Learned estimates of DFT results for possibly hypothetical materials

When AuFeAg$_2$S$_4$ in Cccm is calculated with ML-r2SCAN+U (remark: without LO-TO splitting), the maximum zone-center phonon frequency (no LO-TO splitting) is 384 cm^-1.
We ran ML-r2SCAN+rVV10 on K$_2$P$_2$S$_6$ in Immm (remark: without LO-TO splitting) and found that its maximum zone-center phonon frequency (no LO-TO splitting) is 670 cm^-1.
We ran ML-r²SCAN on TiSr$_3$Ge$_2$O$_9$ in P$\bar{3}$m1 (remark: without LO-TO splitting) and found that its maximum zone-center phonon frequency (no LO-TO splitting) is 823 cm^-1.
We ran ML-r2SCAN+U on Pt$_7$Cu$_{16}$CdO$_{18}$ in R3c (remark: without LO-TO splitting) and found that its maximum zone-center phonon frequency (no LO-TO splitting) is 701 cm^-1.
We ran ML-r²SCAN on CuY$_2$NaSe$_4$ in Cmcm (remark: without LO-TO splitting) and found that its maximum zone-center phonon frequency (no LO-TO splitting) is 232 cm^-1.
When aluminum niobate in C2/m is calculated with ML-r2SCAN+U (remark: without LO-TO splitting), the maximum zone-center phonon frequency (no LO-TO splitting) is 952 cm^-1.
We ran ML-r2SCAN+U on NiMgRa$_2$O$_4$ in P4/nmm (remark: without LO-TO splitting) and found that its maximum zone-center phonon frequency (no LO-TO splitting) is 596 cm^-1.
We ran ML-HSE06 on Al$_3$GaSc$_2$La$_2$O$_{12}$ in P$\bar{1}$ (remark: without LO-TO splitting) and found that its maximum zone-center phonon frequency (no LO-TO splitting) is 792 cm^-1.
We ran ML-r²SCAN on MnCd$_3$S$_4$ in P3m1 (remark: without LO-TO splitting) and found that its maximum zone-center phonon frequency (no LO-TO splitting) is 311 cm^-1.
We ran ML-PBEsol+U on CdSeO$_4$·H$_2$O in P2$_1$/c (remark: without LO-TO splitting) and found that its maximum zone-center phonon frequency (no LO-TO splitting) is 3305 cm^-1.
We ran ML-r2SCAN+rVV10 on BaCaMnAl5As3S6 in P-1 (remark: without LO-TO splitting) and found that its maximum zone-center phonon frequency (no LO-TO splitting) is 480 cm^-1.
We ran ML-r²SCAN on AgCuIn2Sn2Te8 in Imm2 (remark: without LO-TO splitting) and found that its maximum zone-center phonon frequency (no LO-TO splitting) is 187 cm^-1.